However they are worded, all statements below give machine-learned estimates of the named method's results, not calculations or measurements. Some random noise has been added.

When Be occupying one In site immediately neighbouring the Si-on-P substitution in InP (F-43m) is treated with ML-HSE06, the defect-pair binding energy (all species neutral, positive for attraction) is about 0.1 eV.
Method: ML-HSE06; property: defect-pair binding energy; structure: a defect pair in Ga2O3 with interstitial N next to Hf at a site normally held by Ga (remark: all defects neutral); value: 2.6 eV.
For interstitial Hf adjacent to a single Ag atom replacing C in diamond, we find the ML-HSE06 pair binding energy (energy of the isolated neutral defects minus that of the neutral pair) to be about 4.4 eV.
Property: defect-pair binding energy; system: a single Cl interstitial directly beside Ag at an interstitial site in In0.5Ga0.5As, with In and Ga in alternate (001) planes (the real alloy is mostly random) (remark: all defects neutral); ML-HSE06 value: 0.7 eV.
Entry for substitutional S on the O site in the first coordination shell of Ni at an interstitial site in rutile GeO2: ML-HSE06 association energy (energy released on pairing, with all species neutral) = about 0.8 eV.
The defect-pair binding energy (all species neutral, positive for attraction) for an extra Li atom between lattice sites and the H interstitial side by side in cubic BN, according to ML-HSE06, is about 2.0 eV.
ML-HSE06 predicts the pairwise binding energy for substitutional Bi on the O site in the first coordination shell of one Cr atom in an interstitial position in quartz-type GeO2 (remark: all defects neutral) to be 2.6 eV.
The pairing energy (isolated neutral defects minus neutral pair, positive if bound) that ML-HSE06 assigns to a pair of adjacent defects in InP comprising the Au-on-In substitution and Sr on the In sublattice is about 0.2 eV.
The value we adopt for the ML-HSE06 pair binding energy (energy of the isolated neutral defects minus that of the neutral pair) of ZrO2 containing one Ni atom in place of a host Zr atom and Te on the O sublattice as nearest neighbours is about 3.67 eV.
Result for a defect pair in Cu2O (Pn-3m) with interstitial Fe next to a single F atom replacing O, ML-HSE06 level, defect-pair binding energy (all species neutral, positive for attraction): 1.9 eV.
For the pairwise binding energy of a complex of an extra H atom between lattice sites and an extra Na atom between lattice sites at nearest-neighbour separation in tetragonal SrTiO3 (remark: all defects neutral), ML-HSE06 yields 0.5 eV.
